Estimates from a network trained on simulations

crystal  symmetry  functional  Debye temperature θD [K]
LaPd5P3  Cmcm  ML-DFT-r2SCAN  298
Fe₃ReCa₂  P6₃/mmc  ML-DFT-r2SCAN  297
Sn₄Ni₄Cu₃Al  C2  ML-DFT-r2SCAN  319
Pr3Mn2  P4/mbm  ML-DFT-r2SCAN  195
SnCuLi₂  Fm3̄m  ML-DFT-r2SCAN  326
WCr₂Sb  R3m  ML-DFT-r2SCAN  360
Cs2BeHgAs2  R3m  ML-r2SCAN+rVV10  145
Y2CoZn  P4/mmm  ML-DFT-r2SCAN  311
InRh₉Nb₂  P4/mmm  ML-DFT-r2SCAN  451
Rh₃MnLi₂O₈  R3̄m  ML-r2SCAN+U  458
Rh₂SrGeAs  P4/mmm  ML-DFT-r2SCAN  282
SmGa3  Cmcm  ML-DFT-r2SCAN  315
HgAu₅Si  P4/mmm  ML-DFT-r2SCAN  142
Ba5Ca5Sn2Ge2Sb6P6  C2/m  ML-DFT-r2SCAN  224
Pt₃AuW₂  Pmm2  ML-DFT-r2SCAN  321
SnSrSO₆  P3̄1c  ML-DFT-r2SCAN  466
BaLaCuS3  Pnma  ML-r2SCAN+rVV10  291
LuHf2Rh2  P4/mbm  ML-DFT-r2SCAN  201
NiAuSe  Pnma  ML-r2SCAN+rVV10  198
GaCu₂Ni₉  P4/mmm  ML-DFT-r2SCAN  457
SrNaTeF  P4/nmm  ML-r2SCAN+rVV10  249
Rh₃CuSr₂As₄  Immm  ML-DFT-r2SCAN  281
Ga₄ZrLa  I4̄m2  ML-DFT-r2SCAN  356
ordered Hf₀.₅Zr₀.₅NbCoMo  Cmmm  ML-DFT-r2SCAN  367
Mg3Ga2S6  R3  ML-DFT-r2SCAN  319
GaPd₂Y  R3̄m  ML-DFT-r2SCAN  269
Zn₃Rh₄Hf  R3̄m  ML-DFT-r2SCAN  356
BiSn₃Sc₄Se₂S₄  P4/n  ML-r2SCAN+rVV10  291
Re₃Er₂Si₅  P4/mnc  ML-DFT-r2SCAN  397
InCo₂Np₂  P4/mbm  ML-DFT-r2SCAN  192
Pd₃Se₄  R3̄m  ML-r2SCAN+rVV10  232
Ir₃Rh₃Sr₂B₄  P2/m  ML-DFT-r2SCAN  442